Estimated by a model fitted to DFT

4H-SiC (P63mc), Ag on C's site next to Zn on Si's site
functional: ML-estimated HSE06
remark: shallow levels aren't counted
(0/+) level relative to the valence band maximum: 0.69 eV

Al2O3 (R-3c), W migration by the vacancy mechanism, corundum, on Al's site, paired with a vacancy of Al, charge -2
functional: surrogate r2SCAN
migration barrier: 3.05 eV

diamond cubic Si (Fd-3m), In on Si's site next to Mg on Si's site
functional: ML-estimated HSE06
binding energy for n-type limit, E$_{F}$ = E$_{c}$ (positive if bound): -0.07 eV

BAs (F-43m), Br migration by the interstitial mechanism, zinc-blende, charge +1
functional: ML-predicted HSE06
migration barrier: 1.88 eV

GaN, chromium at an interstitial site adjacent to nitrogen-site oxygen
functional: estimated HSE06
remark: shallow levels aren't counted
(+/2+) level relative to the valence band maximum: 1.93 eV

GaAs, gallium-site titanium adjacent to arsenic-site sulfur
functional: estimated HSE06
binding energy for neutral pair from neutral constituents (positive if bound): 0.3 eV

2H-WSe2 (P63/mmc), S on Se's site next to interstitial W
functional: ML-HSE06
remark: shallow levels aren't counted
(0/+) level relative to the valence band maximum: 1.09 eV

2H-MoS$_{2}$, molybdenum-site zirconium adjacent to molybdenum-site silicon
functional: ML-HSE06
remark: shallow levels aren't counted
(2-/-) level relative to the valence band maximum: 0.21 eV

Al (Fm-3m), Ni migration by the vacancy mechanism, fcc, on Al's site, paired with a vacancy of Al
functional: estimated r2SCAN
migration barrier: 0.93 eV

wurtzite AlN (P63mc), Si on Al's site next to interstitial Ni
functional: surrogate HSE06
remark: shallow levels aren't counted
(2+/3+) level relative to the valence band maximum: 0.44 eV

bixbyite In2O3 (Ia-3), N on O's site next to Sr on In's site
functional: surrogate HSE06
remark: shallow levels aren't counted
(-/+) level relative to the valence band maximum: 2.22 eV

HfO2 (Pca21), Na on Hf's site next to Nb on Hf's site
functional: ML-estimated HSE06
binding energy for neutral pair from neutral constituents (positive if bound): 3.35 eV

ordered zinc-blende SiGe, $\mathrm{Re_{i}}$ migration, 3+ charge state
functional: ML-estimated r2SCAN
migration barrier: 1.4 eV

monoclinic Ga$_{2}$O$_{3}$, gallium self-interstitial adjacent to gallium-site strontium
functional: ML-estimated HSE06
binding energy for neutral pair from neutral constituents (positive if bound): 4.05 eV

WC-type TaN, diffusion of the $\mathrm{K_{N}}$-$\mathrm{V_{N}}$ complex
functional: estimated r2SCAN
migration barrier: 4.17 eV

HfZrO$_{4}$ (Pc, no. 7), hafnium-site germanium adjacent to hafnium-site barium, ordered alloy
functional: estimated HSE06
remark: shallow levels aren't counted
(2-/0) level relative to the valence band maximum: 1.77 eV